# Estimates from a network trained on simulations for materials that may not exist

Calculations on Mg12MnCu2Bi3 in Imm2 with ML-r2SCAN yield a Fermi-surface rms average of vF of 4.75 ×10⁵ m/s.
Calculations on Y4Ir3Ga in Pmm2 with ML-r2SCAN yield a Fermi-surface rms average of vF of 3.42 ×10⁵ m/s.